ML-r2SCAN+U gives BeMn₂GaO₆ [P1] an average phonon wavenumber of 429 1/cm.
ML-r2SCAN shifted to the HSE06 gap + SOC gives Mg₁₂Ta₃CrO₂₀ [P2₁] a direct contribution to the absorption coefficient at 589 nm of 1.5 per μm.